Machine-learning estimates, not calculations

{"compound": "Pd (110) (Fm-3m) on a Co3O4 (110) (Fd-3m) substrate", "method": "surrogate r²SCAN+rVV10", "remark": "this method failed a lab check: work of separation", "W_sep [J m-2]": 2.16}
{"compound": "CoAl(110) on TaN-ended TaN(10−11) (tungsten carbide structure)", "method": "surrogate r²SCAN+rVV10", "remark": "this method has passed no lab check, and failed one on pairs that react", "W_sep [J m-2]": 3.42}
{"compound": "interface between Sr (111) and Sn-terminated Zr2SnC (0001)", "method": "surrogate r²SCAN+rVV10", "remark": "this method has passed no lab check, and failed one on pairs that react", "W_sep [J m-2]": 2.07}
{"compound": "Pm-3m Ti3AlC(100) on Pm-3m FeNi3(111)", "method": "surrogate r²SCAN+rVV10", "W_sep [J m-2]": 4.25}
{"compound": "Hf (0001) (P63/mmc) on a ScAl3 (111) (Pm-3m) substrate", "method": "surrogate r²SCAN+rVV10", "W_sep [J m-2]": 3.27}
{"compound": "Fm-3m CdF2(110) on P21/c Ca3WO6(001)", "method": "surrogate r²SCAN+rVV10", "W_sep [J m-2]": 1.53}
{"compound": "Cu (100) (Fm-3m) on a Ca2Ta2O7 (110) (Fd-3m) substrate", "method": "surrogate r²SCAN+rVV10", "remark": "this method failed a lab check: work of separation", "W_sep [J m-2]": 0.66}
{"compound": "R-3m MoB2(10-14) on Pm-3m RuAl(100)", "method": "surrogate r²SCAN+rVV10", "W_sep [J m-2]": 5}
{"compound": "ErAuSn (110) (F-43m) on an AlTaO4 (010) (Pbcn) substrate", "method": "surrogate r²SCAN+rVV10", "W_sep [J m-2]": 1.47}
{"compound": "Sc(0001) on MoC(10−10) (tungsten carbide structure)", "method": "surrogate r²SCAN+rVV10", "remark": "this method has passed no lab check, and failed one on pairs that react", "W_sep [J m-2]": 5.33}
{"compound": "Pm-3m PrHg(110) on I4/mmm Bi2O2Te(101)", "method": "surrogate r²SCAN+rVV10", "remark": "this method failed a lab check: work of separation", "W_sep [J m-2]": 1.73}
{"compound": "TmIn3 (111) (Pm-3m) on a ZnO (0001)A (P63mc) substrate", "method": "surrogate r²SCAN+rVV10", "remark": "this method failed a lab check: work of separation", "W_sep [J m-2]": 2.94}
{"compound": "CaTi2O4 (001) (Cmcm) on an AlF3 (01-12) (R-3c) substrate", "method": "surrogate r²SCAN+rVV10", "remark": "this method failed a lab check: work of separation", "W_sep [J m-2]": 1.23}
{"compound": "P63/mmc Sr(10-10) on Pmmn Cu3Ge(001)", "method": "surrogate r²SCAN+rVV10", "W_sep [J m-2]": 1.85}
{"compound": "Pd (100) (Fm-3m) on a Zr2InN (10-10) (P63/mmc) substrate", "method": "surrogate r²SCAN+rVV10", "W_sep [J m-2]": 3.32}
{"compound": "Zr5Al3C (10-10) (P63/mcm) on a FePt (001) (P4/mmm) substrate", "method": "surrogate r²SCAN+rVV10", "W_sep [J m-2]": 4.62}
{"compound": "CoSn (10-10) (P6/mmm) on a HfSe2 (0001) (P-3m1) substrate", "method": "surrogate r²SCAN+rVV10", "remark": "this method failed a lab check: work of separation", "W_sep [J m-2]": 0.86}
{"compound": "Nb4O5 (101) (P42/nmc) on a TiSi2 (010) (Fddd) substrate", "method": "surrogate r²SCAN+rVV10", "W_sep [J m-2]": 2.4}
{"compound": "interface between Sr (111) and LaOBr (001)", "method": "surrogate r²SCAN+rVV10", "remark": "this method failed a lab check: a work of adhesion's change between two substrates", "W_sep [J m-2]": 0.4}
{"compound": "Pm-3m TmTl(111) on Fm-3m Ag(111)", "method": "surrogate r²SCAN+rVV10", "W_sep [J m-2]": 1.86}
{"compound": "Pm-3m Ti3AlN(110) on Pnnm OsP2(101)", "method": "surrogate r²SCAN+rVV10", "remark": "this method failed a lab check: work of separation", "W_sep [J m-2]": 4.76}
{"compound": "RbBr (100) (Fm-3m) on a ZnO2H2 (101) (P212121) substrate", "method": "surrogate r²SCAN+rVV10", "W_sep [J m-2]": 0.34}
{"compound": "Tl2PtCl6 (110) (Fm-3m) on a Mg2Sn (110) (Fm-3m) substrate", "method": "surrogate r²SCAN+rVV10", "W_sep [J m-2]": 1.13}
{"compound": "YbIn (100) (Pm-3m) on a CuCrO2 (1-102) (R-3m) substrate", "method": "surrogate r²SCAN+rVV10", "remark": "this method failed a lab check: work of separation", "W_sep [J m-2]": 1.68}
{"compound": "LaSn3 (110) (Pm-3m) on a Ti4O5 (001) (I4/m) substrate", "method": "surrogate r²SCAN+rVV10", "W_sep [J m-2]": 1.13}
{"compound": "ZrGe (001) (Pnma) on a ZrTe (10-11) (P-6m2) substrate", "method": "surrogate r²SCAN+rVV10", "W_sep [J m-2]": 2.24}
{"compound": "P6/mmm TiB2(10-11) on Fm-3m Na2S(111)", "method": "surrogate r²SCAN+rVV10", "remark": "this method failed a lab check: work of separation", "W_sep [J m-2]": 0.7}
{"compound": "interface between Ta (110) and NiSi (111)", "method": "surrogate r²SCAN+rVV10", "remark": "this method has passed no lab check, and failed one on pairs that react", "W_sep [J m-2]": 4.45}
{"compound": "Sc2C (0001) (P-3m1) on a V3B4 (001) (Immm) substrate", "method": "surrogate r²SCAN+rVV10", "W_sep [J m-2]": 3.08}
{"compound": "FeSn (0001) (P6/mmm) on a Re (10-11) (P63/mmc) substrate", "method": "surrogate r²SCAN+rVV10", "W_sep [J m-2]": 4.82}
{"compound": "SrTe (100) (Fm-3m) on a Sr2NBr (0001) (R-3m) substrate", "method": "surrogate r²SCAN+rVV10", "W_sep [J m-2]": 0.22}
{"compound": "interface between AgMg (110) and ZrSiO4 (101)", "method": "surrogate r²SCAN+rVV10", "remark": "this method failed a lab check: a work of adhesion's change between two substrates", "W_sep [J m-2]": 1.44}